ML estimates (not simulated directly).

compound & symmetry & system & functional & remark & ionization energy [eV] \\
\hline
(100)-oriented orthorhombic K₂InHF₂Se₂ surface & C222₁ & - & ML-r2SCAN+rVV10 & - & 5.10 \\
(100)-oriented monoclinic Zr₂S₃O₁₀ surface & C2/c & - & ML-r2SCAN & - & 7.22 \\
(001)-oriented tetragonal Ga₂ZnGeN₄ surface & P4̄2m & - & ML-r2SCAN+rVV10 & - & 4.99 \\
(010)-oriented monoclinic AlCrZnPC₄ surface & Pc & - & ML-r2SCAN & - & 4.38 \\
Ba7VO2(O2)7 & Cm & (101) surface & ML-r2SCAN & - & 3.87 \\
(101̄4)-oriented rhombohedral NaTl₃Se₂O₆ surface & R3̄ & - & ML-r2SCAN & - & 5.37 \\
ZnCd2O3 & P-3m1 & (01-12) surface & ML-r2SCAN & - & 5.05 \\
(100)-oriented triclinic In₃Ba₄CN₇ surface & P1̄ & - & ML-r2SCAN & - & 2.97 \\
(001)-oriented monoclinic Be₇SrS₈O₃ surface & Cc & - & ML-r2SCAN & - & 5.16 \\
(101)-oriented monoclinic CoZnO₂ surface & P2₁/m & - & ML-r2SCAN+U+rVV10 & - & 4.91 \\
(100)-oriented orthorhombic Hf₂Ca₂SrS₇ surface & Cmc2₁ & - & ML-r2SCAN & - & 5.55 \\
Cd2V2O7 & C2/m & (010) surface & ML-r2SCAN+D4 & - & 7.11 \\
(101)-oriented orthorhombic Ti₂TlPO₈ surface & C222 & - & ML-r2SCAN & - & 7.44 \\
K3VInS3BrF2 & C2/m & (100) surface & ML-r2SCAN+rVV10 & - & 4.28 \\
(110)-oriented orthorhombic SnSe₂ surface & Ibam & - & ML-r2SCAN+rVV10 & - & 6.25 \\
Li2Si2O5 & Ccc2 & (010) surface & ML-r2SCAN & - & 6.60 \\
Sr4Cu2As2O11 & I422 & (332) surface & ML-r2SCAN+U & - & 5.48 \\
(100)-oriented orthorhombic PbMnO₂ surface & Pbca & - & ML-r2SCAN & - & 3.98 \\
(001)-oriented monoclinic Al₂Ag₂GeS₆ surface & C2/m & - & ML-r2SCAN & - & 4.57 \\
(010)-oriented monoclinic BeMo₄Si₂S₇ surface & Cc & - & ML-r2SCAN & - & 5.03 \\
(001)-oriented orthorhombic BaKPS₄ surface & Pnma & - & ML-r2SCAN+rVV10 & - & 4.72 \\
(001)-oriented tetragonal GaYCaGeO₆ surface & I4₁/a & - & ML-r2SCAN+rVV10 & - & 6.22 \\
PbBi6O12 & P1 & (111) surface & ML-r2SCAN & - & 5.57 \\
C12H10Cl2N2S2 & Cc & (110) surface & ML-r2SCAN+rVV10 & - & 5.59 \\
(011)-oriented monoclinic Pa₆BaO₁₆ surface & P2₁/m & - & ML-r2SCAN & - & 6.30 \\
(101̄0)-oriented trigonal RbKTe₄O₁₂ surface & P31c & - & ML-r2SCAN & - & 6.24 \\
(101̄0)-oriented hexagonal BeS surface & P6₃mc & - & ML-r2SCAN+rVV10 & - & 6.67 \\
(0001)-oriented rhombohedral BiRbO₃ surface & R3̄ & - & ML-r2SCAN & - & 4.36 \\
Lu2MgO4 & Cmcm & (100) surface & ML-r2SCAN & - & 5.50 \\
(010)-oriented monoclinic NbDyO₄ surface & P2/c & - & ML-r2SCAN & 4f levels left out & 7.83 \\
(101)-oriented tetragonal Zr₈Hf₇CoO₃₂ surface & I4̄2m & - & ML-r2SCAN & - & 6.87 \\
(011̄2)-oriented rhombohedral WTl₆O₁₂ surface & R3m & - & ML-r2SCAN & - & 6.74 \\